According to ML-r2SCAN with HSE06 band edges, antisite Pb on the Te sublattice in Pb$_3$TeO$_4$I$_2$ (Amm2) (at the chemical potential limit most favorable to the defect) (remark: further charges may be stable) has a defect formation energy at mid-gap of 1.07 eV.